ML-HSE06 hybrid DFT predicts that Ba4ZrZnGaSb3 (#15) has a predicted E_g of 0.19 eV.
ML-HSE06 hybrid DFT gives La2CoAg3As4 (#115) a predicted E_g of 0.00 eV.
ML-HSE06 hybrid DFT gives Hf6CuNi28As4 (P4/nmm) a predicted E_g of 0.00 eV.
ML-HSE06 hybrid DFT predicts that NbNi2SbAs2 (#123) has a predicted E_g of 0.00 eV.